# Learned estimates of DFT results for possibly hypothetical materials

ML-DFT (r2SCAN) predicts that YMg6Mn4 in P-6m2 has a plasmonic FOM (−Re ε/Im ε) at 633 nm of 0.40.
ML-DFT (r2SCAN) gives Pt2AuIn2 in P4/mbm a plasmonic FOM (−Re ε/Im ε) at 633 nm of 0.38.
ML-DFT (r2SCAN) gives Ta5CrRe6 in Cmmm a plasmonic FOM (−Re ε/Im ε) at 633 nm of 0.00.
ML-DFT (r2SCAN) predicts that CeZr3C2N2 in R-3m has a plasmonic FOM (−Re ε/Im ε) at 633 nm of 0.13.
ML-DFT (r2SCAN) predicts that In3Zn2 in P4/mbm has a plasmonic FOM (−Re ε/Im ε) at 633 nm of 2.46.
ML-DFT (r2SCAN) predicts that BaMg14Zn in R32 has a plasmonic FOM (−Re ε/Im ε) at 633 nm of 1.98.
ML-DFT (r2SCAN) predicts that PtAu4Ga in C2/m has a plasmonic FOM (−Re ε/Im ε) at 633 nm of 0.65.
ML-DFT (r2SCAN) predicts that Pd3Au12Sb in P4/mmm has a plasmonic FOM (−Re ε/Im ε) at 633 nm of 0.65.
ML-DFT (r2SCAN) predicts that Ag5Zn6 in Cmmm has a plasmonic FOM (−Re ε/Im ε) at 633 nm of 1.20.
ML-DFT (r2SCAN) predicts that MgMnTc4Cl2 in R-3m has a plasmonic FOM (−Re ε/Im ε) at 633 nm of 0.00.
ML-DFT (r2SCAN) gives Sn8Mg2Mn in Imm2 a plasmonic FOM (−Re ε/Im ε) at 633 nm of 0.56.
ML-DFT (r2SCAN) predicts that Ca15La8Ga8Ge2 in P-6m2 has a plasmonic FOM (−Re ε/Im ε) at 633 nm of 0.14.
ML-DFT (r2SCAN) gives TcNiSi2 in P21/m a plasmonic FOM (−Re ε/Im ε) at 633 nm of 0.01.
ML-DFT (r2SCAN) predicts that Ag6In in R-3 has a plasmonic FOM (−Re ε/Im ε) at 633 nm of 3.95.
ML-DFT (r2SCAN) gives Ba2Au4Nd3Sn in P-4m2 a plasmonic FOM (−Re ε/Im ε) at 633 nm of 0.29.
ML-DFT (r2SCAN) gives La21Nb5Al14Fe3Cu28 in P4mm a plasmonic FOM (−Re ε/Im ε) at 633 nm of 0.25.